Estimated by a model fitted to DFT

| Compound | Functional | Remark | Work of separation [J/m²] |
|---|---|---|---|
| bcc Nb(110)/cubic Nb3Pt(110) stack | ML-estimated r²SCAN+rVV10 | - | 4.48 |
| P6222 NbGe2(0001) on P2/c LuTaO4(010) | ML-estimated r²SCAN+rVV10 | this method failed a lab check: work of separation | 0.81 |